Approximate values from a learned model for materials that may not exist (not calculations):

| crystal | symmetry | case | theory | remark | result |
|---|---|---|---|---|---|
| Bi4Se3Te3 | R3m, No. 160 | - | ML-r2SCAN+D4 | - | bulk modulus K 29.4 GPa |
| SiO2/HfO2 (amorphous, dipole layer: Nb oxide, cation dose: 10.9×10¹⁴/cm²) | - | - | ML-r2SCAN | a learned potential made the glass; this method failed a lab check; the HfO2 is largely crystalline | threshold voltage shift ΔVth -0.238 V |
| (0 0 1) Mg3SrSe4 surface | Cmmm, No. 65 | - | ML-r2SCAN | - | E_vac − E_VBM 5.19 eV |
| MgCu4P2 | R-3m, No. 166 | - | ML-r2SCAN | - | ΔHf -0.21 eV atom⁻¹ |
| VCrPbF6 | P-6m2, No. 187 | at a temperature of 300 K | ML-r2SCAN+U | - | κL (isotopically pure) 1.78 W/(m·K) |
| Li2TiSe3 | C2/m, No. 12 | at a temperature of 300 K | ML-r2SCAN | - | κL (isotopically pure) 1.70 W/(m·K) |
| GaAs(111)A (F-43m) with an Ag3PS4(100) (Pmn21) overlayer, fit 2 | - | - | ML-r2SCAN+rVV10 | this method failed a lab check | ideal work of separation 0.81 J/m² |
| (01-12) CaHf3C2N2 surface | R-3m, No. 166 | - | ML-r2SCAN | - | surface energy γ 1.59 J/m² |
| CdPt/ZrO2 | - | - | ML-r2SCAN | a learned potential made the glass; this method failed a lab check | metal gate effective work function 4.28 eV |
| (1 1 2) La5Al15V13Rh2 surface | P42/mmc, No. 131 | - | ML-RPBE | - | adsorption energy of CO calculated with the RPBE functional -2.26 eV |
| Ba4FeScO7 | Im-3m, No. 229 | - | ML-r2SCAN+U | - | bulk modulus K 103 GPa |
| amorphous SiO2/HfO2 with a mixed-oxide dipole layer (50% Po, 50% C) | - | - | ML-r2SCAN | a learned potential made the glass; this method failed a lab check; the HfO2 is largely crystalline | threshold voltage shift ΔVth -1.019 V |
| K2LiNpS4 | P2/m, No. 10 | - | ML-HSE06 | - | estimated band-gap energy 1.70 eV |
| Pd5B2 on a Ge(111) substrate | - | - | ML-r2SCAN | - | interfacial energy σ 0.15 J/m² |
| Ca2RuF8 | C2/m, No. 12 | - | ML-r2SCAN, quasi-harmonic to first order | - | mean linear thermal expansion coefficient at 300 K from r2SCAN 15.9 ppm/K |
| Ba2Sc2Si2O | I4/mmm, No. 139 | - | ML-HSE06 | - | estimated band-gap energy 0.00 eV |
| (1 1 0) Ti3Mg4Sr4 surface | Immm, No. 71 | - | ML-r2SCAN | - | E_vac − EF 2.71 eV |
| VH2(110) (Fm-3m)/AlInP2(001) (P-4m2) [zincblende (100)] | - | - | ML-r2SCAN+rVV10 with HSE06 band edges | this method failed a lab check | n-type SBH 1.10 eV |
| a-As49Te51 | - | - | ML-HSE06 | a learned potential made the glass | estimated bandgap without tail states 1.35 eV |
| InAgP2H4O4 | C2/m, No. 12 | - | ML-HSE06 | - | estimated band-gap energy 4.10 eV |
| Ca2ZrTi2Al12Co4 | P-4m2, No. 115 | - | ML-r2SCAN | - | shear modulus 76 GPa |
| amorphous SiO2/HfO2 with a mixed-oxide dipole layer (75% Ga, 25% Ce) | - | - | ML-r2SCAN | a learned potential made the glass; this method failed a lab check; the HfO2 is largely crystalline | threshold voltage shift ΔVth -0.109 V |
| fcc Pd | - | dilute limit of Sc doping | ML-r2SCAN | - | solution energy relative to the elemental solute -3.69 eV |
| BaTiO3(110) (P4mm)/LaAlO3(11-20) (R-3c) interface | - | - | ML-r2SCAN+rVV10 with HSE06 band edges | - | valence band offset Ev(BaTiO3) − Ev(LaAlO3) -0.04 eV |